Properties predicted by machine learning (not first-principles results):

ML-r²SCAN+rVV10 predicts that Sc$_{5}$Ge$_{3}$(0001) [P6$_{3}$/mcm] on a ZnSnF$_{6}$(01$\bar{1}$2) [R$\bar{3}$] substrate (remark: this method failed a lab check) has a work of separation of 4.33 J/m².
ML-r2SCAN gives the (102) facet of Pt$_{6}$InSb (No. 123) a work function of 4.91 eV.